Estimated by a model fitted to DFT

Crystal; Case; Method; Result
α-Al2O3; Nb on Al's site next to interstitial Ni; surrogate HSE06; binding energy of the pair in charge state +3 -0.77 eV
c-Si; interstitial vanadium atom adjacent to Bi on a lattice site; surrogate HSE; E_bind for Fermi level at the conduction band minimum (energy released on pairing) 0.55 eV
baddeleyite-type HfO2; Li on Hf's site next to interstitial Fe; ML-estimated HSE06; binding energy (positive if they attract) (between neutral defects) 7.08 eV